Machine-learning estimates, not calculations

anatase TiO2 (I41/amd), interstitial N next to interstitial vanadium (V, which isn't a vacancy)
functional: estimated HSE06
remark: shallow levels aren't counted
(+6/+7) transition level above the valence band: 0.73 eV

2H-WSe2 (P63/mmc), Re on W's site next to interstitial N
functional: estimated HSE06
binding energy (energy cost of separating the pair) for (Re_{W}–N_{i})^{+2} from Re_{W}^{+1} + N_{i}^{+1}: -0.17 eV

ZrO2 (P21/c), Sn migration by the interstitial mechanism, monoclinic, charge +2
functional: ML-predicted r²SCAN
migration barrier: 2.39 eV

garnet Y3Al5O12, Ga interstitial migration, 1+ charge state
functional: ML-estimated r²SCAN
migration barrier: 0.73 eV

HfZrO4 (Pc, #7), N-for-O substitution complexed with a Zr-site vacancy (N_{O}–V_{Zr}), long-range-ordered alloy
functional: ML-predicted HSE06
remark: shallow levels aren't counted
(0/+1) donor level above the valence band: 2.3 eV

baddeleyite-type HfO2, C-for-Hf substitution complexed with a H interstitial defect (C_{Hf}–H_{i})
functional: ML-HSE06
binding energy (energy cost of separating the pair) for (C_{Hf}–H_{i})^{-3} from C_{Hf}^{-2} + H_{i}^{-1}: 1.91 eV

α-quartz GeO2 (P3121), In on Ge's site next to interstitial Ni
functional: ML-estimated HSE06
remark: shallow levels aren't counted
(0/+1) donor level above the valence band: 3.14 eV

β-Ga2O3, N-for-O substitution complexed with a W-for-Ga substitution (N_{O}–W_{Ga})
functional: estimated HSE06
binding energy (energy cost of separating the pair) for Fermi energy at the conduction band edge: 0.19 eV

fluorite-type NiSi2, Mn–vacancy pair moving on the Si sublattice
functional: ML-predicted r²SCAN
migration barrier: 1.76 eV

alpha-quartz SiO2 (P3221), Y on Si's site next to Zr on Si's site
functional: ML-predicted HSE06
binding energy (energy cost of separating the pair) for Fermi energy at mid-gap: -0.08 eV

3C-SiC, Nb–vacancy pair moving on the C sublattice, neutral charge state
functional: ML-predicted r²SCAN
migration barrier: 5.54 eV

wurtzite GaN, Cd-for-Ga substitution complexed with a Co interstitial defect (Cd_{Ga}–Co_{i})
functional: ML-predicted HSE06
binding energy (energy cost of separating the pair) for (Cd_{Ga}–Co_{i})^{+1} from Cd_{Ga}^{-1} + Co_{i}^{+2}: 1.3 eV

A-type La2O3, Ni-for-La substitution complexed with a Na interstitial defect (Ni_{La}–Na_{i})
functional: ML-predicted HSE06
binding energy (energy cost of separating the pair) for (Ni_{La}–Na_{i})^{-2} from Ni_{La}^{-3} + Na_{i}^{+1}: 1.13 eV

rock-salt TiN, Si–vacancy pair moving on the N sublattice
functional: estimated r²SCAN
migration barrier: 4 eV

cubic BAs (F-43m, #216), Zr-for-B substitution complexed with a Cu interstitial defect (Zr_{B}–Cu_{i})
functional: ML-estimated HSE06
binding energy (energy cost of separating the pair) for Fermi energy at the valence band edge: -0.1 eV

molybdenite (MoS2) (P6_3/mmc, #194), Ag-for-Mo substitution complexed with a H interstitial defect (Ag_{Mo}–H_{i})
functional: ML-predicted HSE06
remark: shallow levels aren't counted
(-1/0) acceptor level above the valence band: 0.41 eV

rutile SnO2 (P42/mnm), P on O's site next to interstitial Li
functional: surrogate HSE06
binding energy (energy cost of separating the pair) for (P_{O}–Li_{i})^{0} from P_{O}^{-1} + Li_{i}^{+1}: 0.67 eV

c-In2O3, Cd-for-In substitution complexed with a Li-for-In substitution (Cd_{In}–Li_{In})
functional: estimated HSE06
binding energy (energy cost of separating the pair) for (Cd_{In}–Li_{In})^{-3} from Cd_{In}^{-1} + Li_{In}^{-2}: -0.73 eV

cubic diamond (C), B on a lattice site complexed with a Mn interstitial defect (B_{C}–Mn_{i})
functional: surrogate HSE06
binding energy (energy cost of separating the pair) for (B_{C}–Mn_{i})^{-1} from B_{C}^{-1} + Mn_{i}^{0}: 0.52 eV

CuAu-I ordered InGaAs2, Cd-for-In substitution complexed with an As-site vacancy (Cd_{In}–V_{As}), long-range-ordered alloy
functional: surrogate HSE06
remark: shallow levels aren't counted
(0/+2) transition level above the valence band: 0.02 eV

ZnSe (F-43m), Sn migration by the vacancy mechanism, zinc-blende, on Zn's site, paired with a vacancy of Zn, charge 0
functional: ML-estimated r²SCAN
migration barrier: 1.65 eV

wurtzite AlN (P6_3mc, #186), La-for-Al substitution complexed with a N interstitial (La_{Al}–N_{i})
functional: surrogate HSE06
remark: shallow levels aren't counted
(-1/0) acceptor level below the conduction band: 2.92 eV

alpha-Al2O3 (R-3c), interstitial F next to interstitial N
functional: ML-HSE06
remark: shallow levels aren't counted
(+1/+2) double donor level above the valence band: 1.3 eV

ZrSiO4 (I4_1/amd, #141), antisite Si on the O sublattice complexed with a Na interstitial defect (Si_{O}–Na_{i})
functional: surrogate HSE06
remark: shallow levels aren't counted
(-1/0) acceptor level above the valence band: 3.72 eV